Estimated by a model fitted to DFT

crystal, theory, remark, W_sep [J m-2]
I4/mmm In(110) on P4/mmm MnPt(001), surrogate r2SCAN+rVV10, -, 2.66
Ti5Al2C3(0001) grown on Fe(110), surrogate r2SCAN+rVV10, -, 4.92
MnTiO3(0001) grown on SiO2(101) [I-42d], surrogate r2SCAN+rVV10, -, 2.07
I4/mcm Mo2B(001) on I41md TaAs(001), surrogate r2SCAN+rVV10, -, 5.49
ZnGa2S4(100) grown on 4H SiC(11-20), surrogate r2SCAN+rVV10, -, 1.29
Fe(110) grown on ZrSiSe(001), surrogate r2SCAN+rVV10, -, 1.55
A15 W(111) grown on BeS(111)A, surrogate r2SCAN+rVV10, this method failed a lab check: work of separation, 2.87
P213 PdGa(111) on Fm-3m K2Te(111), surrogate r2SCAN+rVV10, this method failed a lab check: work of separation, 0.57
ScB12(111) grown on TiIr3(100), surrogate r2SCAN+rVV10, -, 6.16
Au(111) grown on Y5Ge3(10-10), surrogate r2SCAN+rVV10, -, 3.07
N-terminated Ti3AlN(001) covered by Ni(001), surrogate r2SCAN+rVV10, "this method has passed no lab check, and failed one on pairs that react", 4.01
TiSb2(101) grown on MgAl2Se4(0001), surrogate r2SCAN+rVV10, this method failed a lab check: work of separation, 0.3
Sn-terminated Zr2SnC(0001) covered by CoAl(110), surrogate r2SCAN+rVV10, "this method has passed no lab check, and failed one on pairs that react", 2.88
hexagonal C(0001) grown on Li3P(10-10), surrogate r2SCAN+rVV10, this method failed a lab check: work of separation, 0.27
Nb4AlC3(0001) grown on LaFeO3(110), surrogate r2SCAN+rVV10, this method failed a lab check: work of separation, 2.21
CsICl2(10-11) grown on CrSi2(10-10), surrogate r2SCAN+rVV10, -, 1.98
P-31m Ta2N(10-10) on Pnma Co2Si(100), surrogate r2SCAN+rVV10, -, 5.35
As2S3(010) grown on AgInS2(110), surrogate r2SCAN+rVV10, -, 0.33
P63/mmc Zr3Al3C5(0001) on C2/m HgCdO2(010), surrogate r2SCAN+rVV10, this method failed a lab check: work of separation, 3.07
Fe(111) grown on CdSnP2(110), surrogate r2SCAN+rVV10, this method failed a lab check: work of separation, 2.62
V(100) grown on tetragonal PbTiO3(100), surrogate r2SCAN+rVV10, this method failed a lab check: work of separation, 3.08
VSi-terminated V3Si(001) covered by Zn(0001), surrogate r2SCAN+rVV10, "this method has passed no lab check, and failed one on pairs that react", 2.75
YCo5(10-10) grown on CdCN2(11-20), surrogate r2SCAN+rVV10, this method failed a lab check: work of separation, 1.74
YAlO3(100) covered by Hf(0001), surrogate r2SCAN+rVV10, this method failed a lab check: a work of adhesion's change between two substrates, 2.26
YCo5(11-21) grown on Y5Si3(10-10), surrogate r2SCAN+rVV10, -, 3.35
Dy(10-10) grown on NaTmS2(10-14), surrogate r2SCAN+rVV10, this method failed a lab check: work of separation, 1.43
Nb3B4(101) grown on Zr2Si(101), surrogate r2SCAN+rVV10, -, 3.66
Im-3m W(100) on F-43m GaAs(110), surrogate r2SCAN+rVV10, this method failed a lab check: work of separation, 3.01
I-4 ZnAl2Te4(100) on C2/m Gd3BiO3(100), surrogate r2SCAN+rVV10, -, 0.46
Pm-3m SrMg(110) on Fm-3m Co2MnGe(110), surrogate r2SCAN+rVV10, -, 2.48
Co2Si(001) grown on SrMg2N2(10-11), surrogate r2SCAN+rVV10, this method failed a lab check: work of separation, 1.52
Pd(111) grown on DyH2(111), surrogate r2SCAN+rVV10, -, 3.32